Machine-learning estimates for known or invented materials (not simulated directly)

We ran ML-r2SCAN meta-GGA on the (11-20) surface of Y3MgIr8 (space group R3m) and found that its WF is 4.22 eV.